crystal; symmetry; functional; lowest photon energy with direct absorption coefficient α_dir ≥ 1 μm⁻¹ [eV]
triclinic TiAgN4H4; P-1; ML-r2SCAN+rVV10 shifted to the HSE06 gap; 2.84
trigonal Bi4Ag4Te7S; P32; ML-r2SCAN shifted to the HSE06 gap; 1.18
CaPdTeO6; P-31c; ML-r2SCAN shifted to the HSE06 gap; 3.71
trigonal Li2TiP2O8; P-3; ML-r2SCAN shifted to the HSE06 gap; 4.67
tetragonal VCs2OCl5; I4mm; ML-r2SCAN shifted to the HSE06 gap; 2.72
SrS2; P21; ML-r2SCAN+rVV10 shifted to the HSE06 gap; 2.86
rhombohedral Mg3CaBr8; R-3m; ML-r2SCAN+U+rVV10 shifted to the HSE06 gap; 5.60
orthorhombic MgK2CsCl5; Immm; ML-r2SCAN+rVV10 shifted to the HSE06 gap; 6.41
C14H9IN4O2; P21; ML-r2SCAN+rVV10 shifted to the HSE06 gap; 3.00
rhombohedral Al3TlNa2F12; R-3m; ML-r2SCAN shifted to the HSE06 gap+SOC; 6.63
monoclinic OsLaCa2Sr5O11; P21/c; ML-r2SCAN shifted to the HSE06 gap; 2.98
RuGa2Al; P42nm; ML-r2SCAN shifted to the HSE06 gap; 1.44
trigonal Ga4K2O7; P-31m; ML-r2SCAN shifted to the HSE06 gap; 4.95
orthorhombic BeMgO2; Pna21; ML-r2SCAN shifted to the HSE06 gap; 6.69
C22H32N4O4; P-1; ML-r2SCAN+rVV10 shifted to the HSE06 gap; 4.82
rhombohedral SnTl3K3O8; R-3m; ML-r2SCAN shifted to the HSE06 gap; 3.10
monoclinic CrAsO3; P21/c; ML-r2SCAN shifted to the HSE06 gap; 3.57
CsRb2BiCl6; P21/c; ML-r2SCAN+rVV10 shifted to the HSE06 gap; 4.99
monoclinic MoMnCa2O6; P21/c; ML-r2SCAN+U shifted to the HSE06 gap; 2.02
monoclinic C12H9Cl2NaN3S; Cc; ML-r2SCAN+rVV10 shifted to the HSE06 gap; 2.88
MgCdBe2Te4; I-42m; ML-r2SCAN+rVV10 shifted to the HSE06 gap; 3.01
orthorhombic CdP4S3I; Cmce; ML-r2SCAN+rVV10 shifted to the HSE06 gap; 2.53
trigonal Y3PoI7; P3m1; ML-r2SCAN shifted to the HSE06 gap+SOC; 2.41
Hg2Bi2O5; Ima2; ML-r2SCAN shifted to the HSE06 gap; 2.74
tetragonal Sn17H17N3O; I41/a; ML-r2SCAN+rVV10 shifted to the HSE06 gap; 1.71
orthorhombic RhCs2OF5; Cmcm; ML-r2SCAN+rVV10 shifted to the HSE06 gap; 3.27
Rb2KAcF6; P21/c; ML-r2SCAN shifted to the HSE06 gap; 8.43
triclinic W2Ag2O7; P-1; ML-r2SCAN shifted to the HSE06 gap; 3.26
trigonal CoYTeSe6; P-31c; ML-r2SCAN+U shifted to the HSE06 gap; 1.17
monoclinic Y3Na4Se2Br4O4F9; C2/c; ML-r2SCAN shifted to the HSE06 gap; 4.75
tetragonal MoCoBiO6; P42nm; ML-r2SCAN+U shifted to the HSE06 gap; 2.41
Tl2O3; P-3m1; ML-r2SCAN shifted to the HSE06 gap; 0.88